Formula	Symmetry	Case	Functional	Remark	Transition level ε(0/−1) measured from the VBM [eV]
Be₅O₃S₂	No. 119	substitutional Cu impurity at the Be site (Cu_Be)	ML-HSE06	further charges may be stable	1.95
KSbF6	R-3	interstitial F	ML-HSE06	further charges may be stable	3.37
As₃PSn₂Zn₂	No. 5	P vacancy defect (Vac_P)	ML-HSE06	further charges may be stable	0.63
ordered Ga₀.₈₇₅Al₀.₁₂₅As	No. 216	substitutional Mg impurity at the Ga site (Mg_Ga)	ML-r2SCAN with HSE06 band edges	further charges may be stable	0.02
Al₂Cu₂S₃Te	No. 5	Cu vacancy defect (Vac_Cu)	ML-HSE06	further charges may be stable	0.14
InO₄P	No. 63	substitutional Mn impurity at the In site (Mn_In)	ML-HSE06	further charges may be stable	2.11
GaSe	No. 160	substitutional Bi impurity at the Se site (Bi_Se)	ML-r2SCAN+rVV10 with HSE06 band edges	further charges may be stable	0.21
Cd₂GeP₄Si	No. 82	substitutional Li impurity at the Cd site (Li_Cd)	ML-r2SCAN with HSE06 band edges	further charges may be stable	0.02
NaP	No. 19	substitutional C impurity at the P site (C_P)	ML-HSE06	further charges may be stable	0.86
GeP₂Sr₅	No. 19	Ge vacancy defect (Vac_Ge)	ML-r2SCAN+rVV10 with HSE06 band edges	further charges may be stable	1.14
O₄ScV	No. 63	substitutional Si impurity at the vanadium site (Si_V)	ML-HSE06	further charges may be stable	1.11
Sr2Sn	Pnma	Li on Sr's site	ML-DD-RSH-CAM	further charges may be stable	0.00
In₆O₁₂W	No. 148	substitutional Mg impurity at the In site (Mg_In)	ML-r2SCAN with HSE06 band edges	further charges may be stable	1.20
H₅K₃Pd	No. 127	H vacancy defect (Vac_H)	ML-HSE06	further charges may be stable	3.72
AsBaTe₃	No. 14	Ba vacancy defect (Vac_Ba)	ML-r2SCAN+rVV10 with HSE06 band edges	further charges may be stable	0.33
Na₂SSnTe₂	No. 36	Na vacancy defect (Vac_Na)	ML-r2SCAN+rVV10 with HSE06 band edges	further charges may be stable	0.57
Be₇HgTe₈	No. 216	substitutional Ba impurity at the Hg site (Ba_Hg)	ML-r2SCAN+rVV10 with HSE06 band edges	further charges may be stable	2.07
NbPtO2F5	Fdd2	Br on F's site	ML-DD-RSH-CAM	further charges may be stable	4.45
GaLiSe₄Zn₂	No. 121	antisite Zn on the Ga sublattice (Zn_Ga)	ML-r2SCAN with HSE06 band edges	further charges may be stable	0.42
Ag₂AlGaTe₄	No. 82	substitutional Mg impurity at the Ga site (Mg_Ga)	ML-r2SCAN+rVV10 with HSE06 band edges	further charges may be stable	0.03
CuGaMgS₃	No. 8	substitutional Si impurity at the S site (Si_S)	ML-r2SCAN with HSE06 band edges	further charges may be stable	1.00
F₃Rh	No. 167	substitutional O impurity at the F site (O_F)	ML-r2SCAN with HSE06 band edges	further charges may be stable	2.68
N₂O₆Pd	No. 14	substitutional C impurity at the O site (C_O)	ML-DD-RSH-CAM	further charges may be stable	3.33
CaHgP₄Si₂	No. 82	P vacancy defect (Vac_P)	ML-r2SCAN with HSE06 band edges	further charges may be stable	0.95
AlN	No. 216	antisite N on the Al sublattice (N_Al)	ML-HSE06	further charges may be stable	3.01
FeGaP₂	No. 115	antisite P on the Ga sublattice (P_Ga)	ML-DD-RSH-CAM	further charges may be stable	1.45
B₆HfO₁₈Sr₇	No. 148	substitutional Al impurity at the Hf site (Al_Hf)	ML-r2SCAN with HSE06 band edges	further charges may be stable	1.57
Cl₈H₂NaSb	No. 2	Cl vacancy defect (Vac_Cl)	ML-HSE06	further charges may be stable	2.53
AgHfRbS₃	No. 11	antisite Rb on the S sublattice (Rb_S)	ML-HSE06	further charges may be stable	1.57
ZnS	P63mc	Cr on Zn's site	ML-r2SCAN with HSE06 band edges	further charges may be stable	2.75
PdSi	P213	P on Si's site	ML-HSE06	further charges may be stable	0.81
LiGeSbO5	C2/c	O vacancy	ML-r2SCAN with HSE06 band edges	further charges may be stable	4.07